Machine-learning estimates, not calculations

{"compound": "β-Ga2O3", "space_group": "C2/m", "system": "single Y atom replacing Ga directly beside the Mg_Ga substitutional defect", "method": "surrogate HSE06", "binding energy (attraction positive) for Mg_Ga(0) + Y_Ga(0) → Mg_Ga–Y_Ga(0) [eV]": 0.1}
{"compound": "monoclinic HfO2", "system": "Si replacing an O atom next to Sr on the Hf site", "method": "estimated HSE06", "defect-pair binding energy for Si_O(-1) + Sr_Hf(-2) → Si_O–Sr_Hf(-3) [eV]": 0}
{"compound": "baddeleyite (ZrO2)", "system": "chlorine on the oxygen site beside substitutional arsenic on the oxygen sublattice", "method": "ML-HSE06", "binding energy (positive if they attract) (As_O(+5) + Cl_O(+1) → As_O–Cl_O(+6)) [eV]": -0.06}